Estimates, from a fitted model

Columns: ML-estimated lattice parameter c [Å]; ML-estimated room-temperature thermal conductivity [W/(m K)]; ML-estimated bulk modulus B [GPa]; ML-estimated Young's modulus [GPa]
tetragonal Y(NiGe)2 [No. 129], 9.29 22.1 122 130
hexagonal TaBaSe2 [No. 187], 9.55 2.28 61 74
K3NdO3 [P63/m], 7.86 1.77 46.4 51
tetragonal NaB3As2Se10 [No. 88], 12.41 1.17 18.8 25.8
trigonal LiCuS2 [No. 164], 8.54 7.0 50 54
GeH8N2Cl6 [P-3m1], 7.79 1.20 13.1 18.3
trigonal YGe2 [No. 164], 5.88 13.6 74 88
hexagonal YAlCo [No. 189], 3.907 10.0 86 117
tetragonal RbPb2Cl5 [No. 140], 14.91 0.468 18.4 23.6
trigonal caesium aluminium sulfate [No. 147], 9.48 2.19 30.4 57
V0.97Cr0.03Si2 [P6422], 6.74 17.7 169 343
hexagonal Y3CdBi5 [No. 193], 6.43 9.6 63 67
VTeIO3 [P4/nmm], 8.00 1.71 32.4 51
tetragonal CeFe2Si2 [No. 139], 10.10 6.4 114 176
hexagonal Co1.02Ta3S4.2Te1.8 [No. 182], 11.46 2.64 79 114
hexagonal V2SC [No. 194], 10.19 20.3 196 271
tetragonal SmIn0.5Rh0.5AsO0.9F0.1 [No. 129], 11.97 2.90 97 111
hexagonal YSc6Ti6 [No. 191], 6.41 10.3 71 91
hexagonal MnTlPd [No. 189], 4.201 11.8 77 67
Cu0.88Ag0.1Al0.4In0.6Te2 [I-42d], 12.57 1.95 46.1 54
hexagonal Ti5Co2 [No. 194], 7.92 7.1 137 131
hexagonal ErCu6Sb6 [No. 191], 8.20 15.3 81 95
tetragonal BaSe4Au2 [No. 88], 10.57 0.69 36.5 35.9
tetragonal AgAsFe [No. 129], 7.71 4.74 94 88
tetragonal Ba0.25Ca0.75HBr [No. 129], 8.42 1.44 29.3 48.3
tetragonal KTaN2 [No. 122], 9.63 6.1 63 80
trigonal Ti2SeO6 [No. 150], 7.41 2.11 81 111
tetragonal Au0.76Sr0.24Fe2Bi2 [No. 139], 8.32 3.80 70 67
MgMn2Sb2 [P-3m1], 6.91 3.40 40.3 61
hexagonal IrPbAu [No. 189], 4.983 10.1 139 105
tetragonal SrMnF4 [No. 140], 8.93 1.90 68 67
rhombohedral SrCu2Si [No. 166], 15.53 35.1 64 91